Machine-learned estimates follow: all values approximate what the named method would give, and none is a calculation or measurement. Some random noise has been added.

For substitutional Ga on the Mo site paired with one Ti atom in an interstitial position at nearest-neighbour distance in MoS2 (P63/mmc), the binding energy (energy released when two neutral defects form a neutral pair) expected from ML-estimated HSE06 is 2.2 eV.
Density functional theory with ML-estimated HSE06 puts the total binding energy (fully separated minus clustered, neutral charge states throughout) for the vacancy-dopant cluster SSi2V in germanium at 2.13 eV.
ML-estimated r2SCAN segregation energy per atom (most stable interface position minus a position inside the semiconductor) for FeGe on Ge(110) with the Sb_Ge substitutional defect at the interface (remark: an idealized interface): -1.6 eV.
The ML-estimated r2SCAN+rVV10 functional places the work of separation after relaxation for the Sb(0001)/Ta-ended Ta2N(10-11) (ε-Fe2N structure) stack with a sheet density of 7.8e14 N atoms per cm² between the layers (remark: this method has passed no lab check, and failed one on pairs that react) at 0.5 J/m2.
The ML-estimated r2SCAN result for the relaxed separation energy per unit area of Pd2Si(11-21) (Fe2P structure) covered first with H at 3.8 atoms per nm² and then with Cu(001) (remark: not checked against measurements) is 2.25 J/m².
With the ML-estimated r2SCAN functional, the work of separation (relaxed separated slabs minus the joined interface, per unit area, with the impurity on its preferred side) for an overlayer of NiAl(110) on VC(001) (rock salt structure) with 1/3 ML of Ti at the buried interface (remark: not checked against measurements) works out to 2.7 J/m².
ML-estimated HSE06 predicts the binding energy of the added interstitial for an extra Co atom between lattice sites held at the Ga3V cluster in silicon (remark: all defects neutral) to be 2.2 eV.
